Neural-network predictions for materials that may not exist (not simulated directly)

crystal & method & specific mass [g/cm3] \\
\hline
amorphous Si55Sr29Y16 oxynitride with 36% N & an ML model of a learned potential & 3.7 \\
a-Si$_{0.68}$Y$_{0.32}$O$_{1.84}$ & an ML model of a learned potential & 3.2 \\
amorphous silicon aluminum oxynitride (Al/(Si+Al) = 0.31, N/(N+O) = 0.2) & an ML model of a learned potential & 2.6 \\
a-Ta$_{0.47}$Si$_{0.34}$Sc$_{0.19}$O$_{2.14}$ & an ML model of a learned potential & 4.9 \\
a-Te$_{0.55}$As$_{0.31}$Se$_{0.14}$ & an ML model of a learned potential & 5.3 \\
a-Se$_{0.73}$Si$_{0.27}$ & an ML model of a learned potential & 3.2 \\
amorphous silicon aluminum yttrium oxynitride (Al/(Si+Al+Y) = 0.25, Y/(Si+Al+Y) = 0.19, N/(N+O) = 0.29) & an ML model of a learned potential & 3.3 \\
a-S$_{0.7}$Sb$_{0.21}$As$_{0.09}$ & an ML model of a learned potential & 3.4 \\
amorphous Ge5Sb7Te40Se48 & an ML model of a learned potential & 5.0 \\
a-Si$_{0.5}$Al$_{0.35}$Sc$_{0.15}$O$_{1.75}$ & an ML model of a learned potential & 2.6 \\
a-As$_{0.36}$Se$_{0.25}$Ge$_{0.24}$Si$_{0.15}$ & an ML model of a learned potential & 4.3 \\
a-S$_{0.41}$Ge$_{0.36}$Al$_{0.13}$In$_{0.1}$ & an ML model of a learned potential & 3.7 \\